- BiGaO₂ (#147): ML-r2SCAN+rVV10 shear modulus 44 GPa
- Pt₅Cu₄Ga (#123), (221) face: ML-r2SCAN meta-GGA work function Φ 5.1 eV